Estimated by a model fitted to DFT

According to ML-predicted r²SCAN, chromium interstitial migration in carbon (Fd-3m, No. 227) (diamond-cubic, q = 0) has a migration barrier of 2.66 eV. According to ML-predicted HSE, Fe migration by the vacancy mechanism in TiO2 (I41/amd) (anatase, on Ti's site, paired with a vacancy of Ti, charge -3) has a migration barrier of 2.29 eV. At the ML-predicted HSE level, manganese interstitial migration in zinc selenide (F-43m, No. 216) (zinc-blende, q = +3) shows a migration barrier of 0.86 eV. At the ML-predicted r²SCAN level, diffusion of the La_Si-V_Si complex in silicon carbide (P63mc, No. 186) (4H, q = -1) shows a migration barrier of 4.37 eV.